## silicon in palladium at 850 K
ML-r²SCAN results
ΔG$_{seg}$ (bulk → GB): -0.9 eV